A fitted model's guesses (not calculations)

## Ag5Al25Se2S38 in C2, No. 5
ML-HSE06 results
magnetic moment per atom: 0.000 μB per atom

## HgSnTeO6 in P312, No. 149
ML-HSE06 results
magnetic moment per atom: 0.000 μB per atom

## MnNi2In2 in C2/m, No. 12
ML-r2SCAN results
magnetic moment per atom: 0.001 μB per atom

## In2AlN3 in Cmc2_1, No. 36
ML-r²SCAN+rVV10 results
magnetic moment per atom: 0.000 μB per atom

## BeGa2SnB2N6 in I-42m, No. 121
ML-r²SCAN+rVV10 results
magnetic moment per atom: 0.000 μB per atom

## GdAl in Pm-3m
ML-r2SCAN results
magnetic moment per atom: 0.001 μB per atom

## GaIn3Te4 in R-3m, No. 166
ML-HSE06+D3 results
magnetic moment per atom: 0.000 μB per atom

## BaBi2O6 in P-31m, No. 162
ML-r2SCAN results
magnetic moment per atom: 0.000 μB per atom